film of Ag (100) on MgV2O6 (001) | ML-r²SCAN+rVV10 (remark: this method failed a lab check) | work of separation W_sep: 0.67 J/m^2
Fm-3m CeO2(111) on P63mc AlN(10-10) | ML-r²SCAN+rVV10 with HSE06 band edges | valence band discontinuity ΔE_v (positive if higher in CeO2): -0.97 eV
interface of In0.0625Al0.9375As0.5P0.5 with AlAsSb (Sb content 25%) (substrate: InP(001)) | ML-HSE06 + spin-orbit coupling (remark: this method failed a lab check) | conduction band discontinuity ΔE_c (positive if higher in AlAs0.75Sb0.25): 0.29 eV
Ge2BiF6 in P-1, #2 | ML-DFT-r2SCAN | r2SCAN-calculated ε_inf: 3.18
Zn8Cu20AgPd3 in Amm2, #38 | ML-DFT-r2SCAN | formation enthalpy: -0.10 eV per atom
interface of SrTiO3 with LaAl0.5In0.5O3 (substrate: NaTa0.5Sb0.5O3(001)) | an ML model of a dielectric-dependent hybrid + spin-orbit coupling (remark: this method failed a lab check) | conduction band discontinuity ΔE_c (positive if higher in LaAl0.5In0.5O3): 2.60 eV
amorphous Ge39Sb18Te43 | an ML model of a learned potential | density: 5.58 g/cm^3
AuAl2 (111)–ML Sb2Te3 interface | ML-r²SCAN+rVV10 | W_ad (unrelaxed): 0.79 J/m^2
amorphous Hf0.57Y0.26Ba0.17O1.133N0.378 | ML-r²SCAN with HSE06's shift (remark: a learned potential made the glass; this method failed a lab check) | predicted Tauc bandgap E_g: 3.68 eV
Cs7K2Li3As2PbI8 in R-3m, #166, neutral I vacancy defect (Vac_{I}), I-rich growth conditions | ML-r²SCAN+rVV10 | formation energy E_f: 3.75 eV
Cs6CdGeSb4 in P2_1/m, #11 | ML-r²SCAN and r²SCAN+rVV10 | total (electronic + ionic) dielectric constant: 10.7
Mg6TeSO4 in P6_3/m, #176, N substituting for Te (N_{Te}) | ML-r²SCAN+rVV10 with HSE06 band edges (remark: further charges may be stable) | charge-state transition level (1-/0) referenced to the VBM: 0.70 eV
germanium diselenide (GeSe2) in Pnma, #62, (001) face | ML-DFT-r2SCAN | ionization energy: 5.80 eV
CaTiO3 (001) covered by Sc2Te3 (001) | ML-r²SCAN+rVV10 with HSE06 band edges | valence band discontinuity ΔE_v (positive if higher in Sc2Te3): 3.54 eV
CsAsI3(010) slab in C2/c, #15 | an ML model of the study of adsorption in HSE06 (starting from r²SCAN+rVV10's structures) | CO adsorption energy (HSE06): -0.04 eV
Pd(001) on LiF(110) (rock salt structure) | ML-r²SCAN+rVV10 with HSE06 band edges | n-SBH: 6.37 eV